Estimates from a network trained on simulations (not first-principles results):

## orthorhombic Sr3InAs3(001) surface [Pnma]
ML-DFT (r2SCAN) results
E_vac − E_VBM: 2.86 eV

## K9Ta2NbO24 [I-42m], (001) surface
ML-DFT (r2SCAN) results
E_vac − E_VBM: 4.17 eV

## rhombohedral CdAl4P4Se(11-23) surface [R3m]
ML-r2SCAN+rVV10 results
E_vac − E_VBM: 5.78 eV

## CaTa2O6 [Pbcn], (010) surface
ML-DFT (r2SCAN) results
E_vac − E_VBM: 7.74 eV

## monoclinic GeBi2H8C11O9(20-1) surface [C2/c]
ML-r2SCAN+rVV10 results
E_vac − E_VBM: 6.35 eV

## monoclinic K3Bi2V3O12(110) surface [C2/c]
ML-DFT (r2SCAN) results
E_vac − E_VBM: 5.90 eV

## trigonal Li12MoW2O15(0001) surface [P3]
ML-DFT (r2SCAN) results
E_vac − E_VBM: 5.71 eV

## YAs5O14 [Pnma], (001) surface
ML-DFT (r2SCAN) results
E_vac − E_VBM: 7.73 eV